Estimates for ideal, clean interfaces

{"formula": "Ta2Te3(20-1) (C2/m) on top of TlCl(100) (Pm-3m)", "xc": "estimated r²SCAN+rVV10", "remark": "this method failed a lab check: work of separation", "ideal work of separation (W_sep) [J m-2]": 0.25}
{"formula": "Rh(100) (Fm-3m) on top of Cu(111) (Fm-3m)", "xc": "estimated r²SCAN+rVV10", "ideal work of separation (W_sep) [J m-2]": 4.1}
{"formula": "Cr(110) on top of ruthenium diboride-type OsB2(210)", "xc": "estimated r²SCAN+rVV10", "remark": "this method has passed no lab check, and failed one on pairs that react", "separation work [J m-2]": 4.09}
{"formula": "Na(110) (Im-3m) on top of Nb3Al2C(110) (P4132)", "xc": "estimated r²SCAN+rVV10", "ideal work of separation (W_sep) [J m-2]": 1.36}
{"formula": "Zr3AlN(001) (Cmcm) on top of NbB2(10-11) (P6/mmm)", "xc": "estimated r²SCAN+rVV10", "ideal work of separation (W_sep) [J m-2]": 3.29}
{"formula": "Pd2Ge(10-10) (P-62m) on top of TiAl3(101) (I4/mmm)", "xc": "estimated r²SCAN+rVV10", "ideal work of separation (W_sep) [J m-2]": 3.47}
{"formula": "Co(0001) (P63/mmc) on top of Na(111) (Im-3m)", "xc": "estimated r²SCAN+rVV10", "ideal work of separation (W_sep) [J m-2]": 1.47}
{"formula": "Pm-3m NbRh3(110) on Pn-3m Ag2O(110)", "xc": "estimated r²SCAN+rVV10", "remark": "this method failed a lab check: work of separation", "ideal work of separation (W_sep) [J m-2]": 3.89}
{"formula": "Cu3VS4(110) (P-43m) on top of AlNbO4(110) (C2/m)", "xc": "estimated r²SCAN+rVV10", "ideal work of separation (W_sep) [J m-2]": 0.69}
{"formula": "Cr5B3(001) (I4/mcm) on top of LaAlO3(100) (Pm-3m)", "xc": "estimated r²SCAN+rVV10", "remark": "this method failed a lab check: work of separation", "ideal work of separation (W_sep) [J m-2]": 2.73}
{"formula": "Pm-3m AuZn(111) on F-43m CuBr(110)", "xc": "estimated r²SCAN+rVV10", "remark": "this method failed a lab check: work of separation", "ideal work of separation (W_sep) [J m-2]": 0.84}
{"formula": "TmMg(100) (Pm-3m) on top of Cu2CdGeTe4(001) (I-42m)", "xc": "estimated r²SCAN+rVV10", "remark": "this method failed a lab check: work of separation", "ideal work of separation (W_sep) [J m-2]": 2.52}
{"formula": "SrAg5(0001) (P6/mmm) on top of LaRhO3(110) (Pnma)", "xc": "estimated r²SCAN+rVV10", "remark": "this method failed a lab check: work of separation", "ideal work of separation (W_sep) [J m-2]": 2.2}
{"formula": "Nb3Au(110) (Pm-3n) on top of Nb3Te(100) (Pm-3n)", "xc": "estimated r²SCAN+rVV10", "ideal work of separation (W_sep) [J m-2]": 4.66}
{"formula": "Hf(0001) on top of TiO2(001) (brookite type)", "xc": "estimated r²SCAN+rVV10", "remark": "this method failed a lab check: a work of adhesion's change between two substrates", "separation work [J m-2]": 2.9}
{"formula": "Ga2O3(100) (C2/m) on top of PbS(110) (Fm-3m)", "xc": "estimated r²SCAN+rVV10", "ideal work of separation (W_sep) [J m-2]": 0.65}
{"formula": "I-43d Y2C3(100) on R-3m SrCN2(01-12)", "xc": "estimated r²SCAN+rVV10", "remark": "this method failed a lab check: work of separation", "ideal work of separation (W_sep) [J m-2]": 0.95}
{"formula": "SrHg(111) (Pm-3m) on top of ZrB2(10-11) (P6/mmm)", "xc": "estimated r²SCAN+rVV10", "ideal work of separation (W_sep) [J m-2]": 1.81}
{"formula": "Ti2AlN(0001) (P63/mmc) on top of Ni2Si(001) (Pnma)", "xc": "estimated r²SCAN+rVV10", "ideal work of separation (W_sep) [J m-2]": 4.95}
{"formula": "FeF2(110) (P42/mnm) on top of Rb2P3(111) (Fmmm)", "xc": "estimated r²SCAN+rVV10", "ideal work of separation (W_sep) [J m-2]": 0.79}
{"formula": "Pnma Cr3C(001) on R-3m RbErO2(10-14)", "xc": "estimated r²SCAN+rVV10", "remark": "this method failed a lab check: work of separation", "ideal work of separation (W_sep) [J m-2]": 1.45}
{"formula": "AgMg(110) on top of rhombohedral perovskite-type LaAlO3(11−20)", "xc": "estimated r²SCAN+rVV10", "remark": "this method failed a lab check: a work of adhesion's change between two substrates", "separation work [J m-2]": 1.3}
{"formula": "As(0001) (R-3m) on top of W(111) (Im-3m)", "xc": "estimated r²SCAN+rVV10", "ideal work of separation (W_sep) [J m-2]": 2.92}
{"formula": "BaSnO3(110) (Pm-3m) on top of LiAlGe(110) (F-43m)", "xc": "estimated r²SCAN+rVV10", "ideal work of separation (W_sep) [J m-2]": 2.11}
{"formula": "NaO(10-10) (P-62m) on top of Mg2Ge(110) (Fm-3m)", "xc": "estimated r²SCAN+rVV10", "ideal work of separation (W_sep) [J m-2]": 1.42}
{"formula": "TiAl3(001) (I4/mmm) on top of LaCuOSe(102) (P4/nmm)", "xc": "estimated r²SCAN+rVV10", "remark": "this method failed a lab check: work of separation", "ideal work of separation (W_sep) [J m-2]": 1.58}
{"formula": "P63/mmc BN(0001) on Fm-3m NaBr(100)", "xc": "estimated r²SCAN+rVV10", "ideal work of separation (W_sep) [J m-2]": 0.26}
{"formula": "P-62m Pd2Si(0001) on P63/mmc Zr(10-11)", "xc": "estimated r²SCAN+rVV10", "ideal work of separation (W_sep) [J m-2]": 3.93}
{"formula": "ZnS(111)B (F-43m) on top of ScN(100) (Fm-3m)", "xc": "estimated r²SCAN+rVV10", "ideal work of separation (W_sep) [J m-2]": 0.92}
{"formula": "TbAs(100) (Fm-3m) on top of K3OI(100) (Pm-3m)", "xc": "estimated r²SCAN+rVV10", "remark": "this method failed a lab check: work of separation", "ideal work of separation (W_sep) [J m-2]": 1.05}
{"formula": "Cu(100) (Fm-3m) on top of ErAuSn(110) (F-43m)", "xc": "estimated r²SCAN+rVV10", "remark": "this method failed a lab check: work of separation", "ideal work of separation (W_sep) [J m-2]": 2.55}
{"formula": "Im-3m V(110) on P63/mmc Co(0001)", "xc": "estimated r²SCAN+rVV10", "ideal work of separation (W_sep) [J m-2]": 5.31}